- monolayer WSe2 in contact with ZrSiS: ML-r2SCAN+rVV10 unrelaxed interfacial cleavage energy 0.31 J m-2
- AgNb3O8 (Ibam): ML-r2SCAN high-frequency dielectric constant ε_∞ (r2SCAN) 6.60